| compound | space group | system | theory | remark | result |
|---|---|---|---|---|---|
| Ba3Sc2NpO9 | P-3m1 | - | ML-DFT (r2SCAN) | without LO-TO splitting | highest-frequency Γ mode without LO–TO splitting 755 cm-1 |
| RbK2H3 | No. 59 | - | ML-DFT (r2SCAN) | - | ΔEf -0.26 eV atom⁻¹ |
| CoSn2/Cd2SeTe(001) metal-semiconductor junction | - | - | ML-DFT (r2SCAN) | - | energy per unit interface area 0.47 J/m^2 |
| Pt3Sn(111)/K-terminated cubic perovskite-type KMgF3(001) | - | - | ML-r2SCAN+rVV10 | this method failed a lab check | work of interfacial separation per unit area 0.39 J/m^2 |
| melt-quenched amorphous Se0.57S0.37Ga0.06 | - | - | ML-r2SCAN+D3 | a learned potential made the glass | formation energy E_f 0.01 eV atom⁻¹ |
| Ti3Zn2In | No. 123 | - | ML-DFT (r2SCAN) | - | ΔEf -0.26 eV atom⁻¹ |
| V5Se4 | No. 12 | - | ML-DFT (r2SCAN) | without LO-TO splitting | highest-frequency Γ mode without LO–TO splitting 295 cm-1 |
| Ir2NbAl | Fm-3m | - | ML-DFT (r2SCAN) | - | shear modulus 48.0 GPa |
| LiPt3AlP5 | No. 44 | - | ML-DFT (r2SCAN) | - | predicted VBM–CBM gap 0.00 eV |
| YNiSb(110) covered by NbRuSb(110) | - | - | ML-r2SCAN+rVV10 | this method failed a lab check | interface separation energy 3.08 J/m^2 |
| Cu3VTeSe3 | No. 160 | - | ML-DFT (r2SCAN) | - | effective hole mass 0.59 m0 |
| Cs4Zn3F10 | No. 64 | at 300 K | ML-r2SCAN+U | - | lattice thermal conductivity without isotope scattering 0.82 W/mK |
| TiIrZnAl (100) | No. 216 | from the bulk band edges | ML-r2SCAN+rVV10 | - | ionization potential 3.97 eV |
| Ni2CrO2(BO3) | Pbam | - | ML-r2SCAN+U | without LO-TO splitting | highest-frequency Γ mode without LO–TO splitting 1349 cm-1 |
| β-(Al0.25Ga0.75)2O3/β-Al0.75In0.25GaO3 heterojunction on a (001) β-Al1.5In0.5O3 substrate | - | - | an ML model of a dielectric-dependent hybrid with spin–orbit coupling | this method failed a lab check | conduction band offset Ec(second layer) − Ec(first layer) 0.05 eV |
| PbHfO3/Ba0.5Ca0.5ZrO3 heterojunction on a (001) SrSnO3 substrate | - | - | an ML model of a dielectric-dependent hybrid with spin–orbit coupling | this method failed a lab check | conduction band offset Ec(second layer) − Ec(first layer) 0.99 eV |